A fitted model's guesses for known or invented materials (not simulated directly)

Within ML-DFT-r2SCAN, crystalline NbZrN2 on amorphous ZrO2 (remark: a learned potential made the glass; this method failed a lab check) is found to have an effective work function of 3.52 eV.
MnNb deposited on HfSiO4, interfacial oxygen 4.5 nm⁻² was studied in ML-DFT-r2SCAN (remark: a learned potential made the glass; this method failed a lab check), where its effective work function equals 4.44 eV.
Within ML-DFT-r2SCAN, Au3Re deposited on HfO2 (remark: a learned potential made the glass; this method failed a lab check) is found to have an effective work function of 4.65 eV.
Within ML-DFT-r2SCAN, YZr deposited on ZrO2 (remark: a learned potential made the glass; this method failed a lab check) is found to have an effective work function of 3.60 eV.